Surrogate-model predictions

{"compound": "zinc-blende ZnSe", "system": "nearest-neighbor pair of substitutional Y on the Zn sublattice and In on the Zn site", "method": "ML-estimated HSE06", "energy lowering upon pairing, In_Zn(+1) + Y_Zn(+1) + 2 e⁻ → In_Zn–Y_Zn(0) [eV]": -0.22}
{"compound": "diamond-cubic Ge", "system": "Bi_Ge substitution next to interstitial C", "method": "ML-HSE06", "binding energy of the neutral pair [eV]": 0.69}
{"compound": "baddeleyite-type HfO2", "system": "nearest-neighbour pair of the Cu_i defect and Li at an interstitial site", "method": "estimated HSE06", "binding energy in the neutral charge state [eV]": 1.39}
{"compound": "silicon", "system": "interstitial Co next to interstitial Si", "method": "ML-estimated HSE06", "E_B (neutral) [eV]": 1.56}